Provenance: each value below was estimated by a machine-learned model emulating the named method, and none was calculated or measured. Some random noise has been added.

The short answer is that the estimated r2SCAN+rVV10 film-substrate work of separation (including relaxation, with the impurity remaining on the surface where it is more stable) for the Al(111)-on-Si3N4(10-10) (β-silicon nitride structure) interface carrying O at an areal density of 11.3 nm^-2 (remark: this method failed its lab check) is about 3.6 J/m2.
In estimated r2SCAN+rVV10, the work of separation associated with NiAl(110) on LaAlO3(10-10) (rhombohedral perovskite structure) with 3/4 ML of Cl trapped beneath the film (remark: this method failed a lab check: a work of adhesion's change between two substrates) is 0.4 J/m2.
This section concerns the RuAl(110)/Re-ended ReB2(0001) (rhenium diboride structure) interface after the addition of 1.2e15 atoms/cm² of C (remark: not checked against measurements), whose relaxed separation work (lower of the values for leaving the impurity on the film or on the substrate) in estimated r2SCAN is 4.1 J/m2.
The interfacial work of separation for the Au(111)/rutile-type RuO2(101) stack with Cl impurities at 8.2e14 cm⁻² between the layers (remark: not checked against measurements), according to estimated r2SCAN, is 0.26 J/m2.
Question: For B-ended TiB2(0001) (aluminium diboride structure) covered first with 9.5 atoms of C per square nanometre and then with La(001) (remark: not checked against measurements), what is the work of separation after relaxation in estimated r2SCAN? Answer: about 1.6 J/m².
Result for the interface between Au(111) and Sc2O3(110) (bixbyite structure) containing F at a dose of 1.2e15 cm^-2 (remark: this method failed a lab check: a work of adhesion's change between two substrates), estimated r2SCAN+rVV10 level, relaxed film-substrate work of separation: 1.55 J/m².
Note on Cu(001) on C40-type TaSi2(0001) with H impurities at 7.6e14 cm⁻² between them (remark: not checked against measurements): work of adhesion (energy per area to part the interface into relaxed surfaces, leaving the impurity where the energy is lower) with estimated r2SCAN is 1.88 J/m2.
For a system consisting of KCl(001) (rock salt structure) covered first with 1.1e15 atoms/cm² of Cl and then with Ir(111) (remark: this method failed a lab check: a work of adhesion's change between two substrates), the estimated r2SCAN+rVV10 relaxed work of separation (impurity left on the energetically preferred surface) is 0.5 J/m².
[estimated r2SCAN+rVV10] The work of adhesion (energy per area to part the interface into relaxed surfaces, leaving the impurity where the energy is lower) for the Cu(001)/pseudobrookite-type Ta3N5(110) stack with 4.4 O atoms per square nanometre between the layers (remark: this method failed its lab check) is 1.1 J/m2.
Method: estimated r2SCAN; property: work of separation after relaxation; structure: Bi(0001) deposited over S impurities at 8.9e14 cm⁻² on anti-anatase-type Mo2N(100) (remark: not checked against measurements); value: 0.1 J/m².
Turning to Ru(0001) on Pd-ended delafossite-type PdCoO2(0001) with Cl at 8.3 atoms per nm² trapped beneath the film (remark: not checked against measurements), the estimated r2SCAN relaxed work of adhesion amounts to 1.4 J/m².
For reference, the estimated r2SCAN relaxed work of separation for a film of Au(111) on B-ended NbB2(0001) (aluminium diboride structure) with an amount of Cl equivalent to 0.85 ML at the interface (remark: not checked against measurements) is 0.6 J/m².
The estimated r2SCAN prediction for the interfacial work of separation (both surfaces relaxed, impurity retained by the one that binds it more strongly) of Co(0001) in contact with Sr-ended SrHfO3(101) (orthorhombic perovskite structure) across an interface containing an amount of N equivalent to 1/4 ML (remark: not checked against measurements) is 1.2 J/m2.
The entry for the interface between Na(110) and CrB-type TaB(111) containing H at 8.2 atoms per nm² (remark: not checked against measurements) records the estimated r2SCAN work of separation as 1.2 J/m².
Note that the estimated r2SCAN film-substrate work of separation (including relaxation, with the impurity remaining on the surface where it is more stable) for Ru(0001) on MgGa2O4(001) (spinel structure) with 1.3e15 H atoms per square centimetre trapped beneath the film (remark: not checked against measurements) is about 0.2 J/m2.
The value we adopt for the estimated r2SCAN+rVV10 separation energy per unit area (after relaxation, impurity kept on the side that minimizes the energy) of Na(110)/SnO(001) (litharge structure) with Mn at an areal density of 10.4 nm^-2 between film and substrate (remark: this method failed a lab check: a work of adhesion's change between two substrates) is 0.50 J/m2.
At the estimated r2SCAN level, the work of separation (relaxed, with the impurity staying on whichever surface gives the lower energy) for the Rh(111)/SiO2(101) (α-cristobalite structure) interface after the addition of O at an areal density of 13.5 nm^-2 (remark: not checked against measurements) is 0.0 J/m².
